Estimates for ideal, clean interfaces

{"compound": "film of cubic RuAl (111) on cubic LiZn (111)", "method": "ML-predicted r²SCAN+rVV10", "work of separation [J/m²]": 3.9}
{"compound": "Ta-terminated TaN (10−12) (tungsten carbide type) with an Y (0001) overlayer", "method": "ML-predicted r²SCAN+rVV10", "remark": "this method has passed no lab check, and failed one on pairs that react", "work of separation [J/m²]": 2.81}
{"compound": "film of cubic Mo (111) on hexagonal V2AlC (0001)", "method": "ML-predicted r²SCAN+rVV10", "work of separation [J/m²]": 4.58}
{"compound": "film of cubic TiRu (100) on cubic SrPd2 (100)", "method": "ML-predicted r²SCAN+rVV10", "work of separation [J/m²]": 3.45}
{"compound": "film of tetragonal In (101) on cubic SmRh (100)", "method": "ML-predicted r²SCAN+rVV10", "work of separation [J/m²]": 2.96}
{"compound": "ZrO2 (100) (polar orthorhombic hafnia type) with a Pd (001) overlayer", "method": "ML-predicted r²SCAN+rVV10", "remark": "this method failed a lab check: a work of adhesion's change between two substrates", "work of separation [J/m²]": 1.35}
{"compound": "Fm-3m Cu(111) on Pm-3n Mo3Ga(111)", "method": "ML-predicted r²SCAN+rVV10", "work of separation [J/m²]": 3.5}
{"compound": "film of cubic InP (111)B on tetragonal LaOF (101)", "method": "ML-predicted r²SCAN+rVV10", "work of separation [J/m²]": 0.7}
{"compound": "P42/n Zr3Si(100) on Fm-3m ScB12(100)", "method": "ML-predicted r²SCAN+rVV10", "work of separation [J/m²]": 4.78}
{"compound": "R-3c Ti2O3(0001) on P-3m1 Sc2C(0001)", "method": "ML-predicted r²SCAN+rVV10", "work of separation [J/m²]": 1.73}
{"compound": "Mg(0001) on Nb2C(01−12) (anti-CdI2 structure)", "method": "ML-predicted r²SCAN+rVV10", "remark": "this method has passed no lab check, and failed one on pairs that react", "work of separation [J/m²]": 2.3}
{"compound": "film of cubic MgS (100) on orthorhombic Cd2GeAs4 (001)", "method": "ML-predicted r²SCAN+rVV10", "work of separation [J/m²]": 0.4}